Machine-learning estimates, not calculations

ML-predicted r2SCAN+rVV10 gives the orthorhombic V3B4(001)/tetragonal TaTe4(100) interface a work of separation per unit area of 2.2 J m-2. ML-predicted r2SCAN+rVV10 gives Fd-3m TiW(100) [bcc (100)] on P42/nmc Nb4O5(100) a work of separation per unit area of 4.3 J m-2. ML-predicted r2SCAN+rVV10 gives the hexagonal YCo5(0001)/hexagonal NbGe2(0001) interface a work of separation per unit area of 4.3 J m-2. ML-predicted r2SCAN+rVV10 gives Pm-3m VTc(100) on I41md NbP(101) a work of separation per unit area of 4.7 J m-2. ML-predicted r2SCAN+rVV10 predicts that the tetragonal Hf3Te2(001)/rhombohedral MnTiO3(0001) interface (remark: this method failed a lab check: work of separation) has a work of separation per unit area of 0.5 J m-2. ML-predicted r2SCAN+rVV10 gives the orthorhombic Ti3B4(001)/cubic Fe3Si(100) interface a work of separation per unit area of 4.4 J m-2. ML-predicted r2SCAN+rVV10 predicts that the hexagonal Be(0001)/tetragonal BaTe3(001) interface (remark: this method failed a lab check: work of separation) has a work of separation per unit area of 0.6 J m-2. ML-predicted r2SCAN+rVV10 predicts that the cubic Au(110)/cubic LiTl(110) interface has a work of separation per unit area of 2.1 J m-2. ML-predicted r2SCAN+rVV10 gives P6/mmm TaB2(0001) on R-3m MgB9N(0001) (remark: this method failed a lab check: work of separation) a work of separation per unit area of 4.3 J m-2. ML-predicted r2SCAN+rVV10 predicts that the cubic Rb2PbCl6(111)/hexagonal CaIn2P2(0001) interface has a work of separation per unit area of 1.9 J m-2. ML-predicted r2SCAN+rVV10 gives the cubic V(100)/trigonal MgAl2C2(0001) interface (remark: this method failed a lab check: work of separation) a work of separation per unit area of 2.8 J m-2. ML-predicted r2SCAN+rVV10 predicts that Pm-3m TiRe(110) on Pm-3m NdZn(110) has a work of separation per unit area of 3.4 J m-2. ML-predicted r2SCAN+rVV10 predicts that the cubic PrHg(110)/hexagonal CuScO2(10-10) interface (remark: this method failed a lab check: work of separation) has a work of separation per unit area of 1.2 J m-2. ML-predicted r2SCAN+rVV10 gives the hexagonal Ho(10-10)/hexagonal Cr2AlC(0001) interface a work of separation per unit area of 3.7 J m-2. ML-predicted r2SCAN+rVV10 gives the hexagonal Hf5Si3(0001)/cubic AlP(111)A interface (remark: this method failed a lab check: work of separation) a work of separation per unit area of 2.9 J m-2. ML-predicted r2SCAN+rVV10 predicts that the monoclinic Ni3Sn4(001)/tetragonal PbTiO3(210) interface (remark: this method failed a lab check: work of separation) has a work of separation per unit area of 1.1 J m-2. ML-predicted r2SCAN+rVV10 gives P63/mmc Ti3SiC2(10-12) on P4/nmm CuMnAs(100) a work of separation per unit area of 2.5 J m-2. ML-predicted r2SCAN+rVV10 gives Fd-3m Ti2C(111) on Pnma Ru2Si(001) a work of separation per unit area of 5.3 J m-2. ML-predicted r2SCAN+rVV10 predicts that the RhSi(110)–Rh(111) interface (remark: this method has passed no lab check, and failed one on pairs that react) has an interface separation energy of 4 J m-2. ML-predicted r2SCAN+rVV10 gives the hexagonal Ru7B3(0001)/hexagonal LaCu2(0001) interface a work of separation per unit area of 3.8 J m-2. ML-predicted r2SCAN+rVV10 predicts that the orthorhombic PbZrO3(001)/cubic NbRuSb(100) interface has a work of separation per unit area of 1.5 J m-2. ML-predicted r2SCAN+rVV10 predicts that the cubic CoSi(111)/cubic PtSn2(111) interface has a work of separation per unit area of 2.2 J m-2. ML-predicted r2SCAN+rVV10 predicts that the hexagonal HfB2(10-11)/cubic Ta(111) interface has a work of separation per unit area of 4.3 J m-2. ML-predicted r2SCAN+rVV10 gives the rhombohedral PdCoO2(0001)/cubic V3Sb(110) interface a work of separation per unit area of 5.9 J m-2. ML-predicted r2SCAN+rVV10 gives the orthorhombic HfTe5(010)/cubic Na2O(111) interface (remark: this method failed a lab check: work of separation) a work of separation per unit area of 0.3 J m-2. ML-predicted r2SCAN+rVV10 predicts that Pm-3m BaSnO3(100) on R-3 Ba2BiSbO6(10-14) has a work of separation per unit area of 1.5 J m-2. ML-predicted r2SCAN+rVV10 gives the trigonal SrSb2O6(10-11)/cubic Bi12SiO20(110) interface a work of separation per unit area of 0.5 J m-2. ML-predicted r2SCAN+rVV10 gives the tetragonal Cr5B3(101)/monoclinic Al2O3(100) interface (remark: this method failed a lab check: work of separation) a work of separation per unit area of 1.3 J m-2. ML-predicted r2SCAN+rVV10 predicts that P-3m1 Ag2F(01-11) on P63/mmc GaSe(0001) (remark: this method failed a lab check: work of separation) has a work of separation per unit area of 0.6 J m-2. ML-predicted r2SCAN+rVV10 gives the SrVO3(110)–NiAl(110) interface (remark: this method has passed no lab check, and failed one on pairs that react) an interface separation energy of 1 J m-2. ML-predicted r2SCAN+rVV10 gives the NiGe(011)–La(001) interface (remark: this method has passed no lab check, and failed one on pairs that react) an interface separation energy of 2.8 J m-2. ML-predicted r2SCAN+rVV10 gives the orthorhombic V3B4(112)/hexagonal YSi2(11-20) interface a work of separation per unit area of 2.6 J m-2.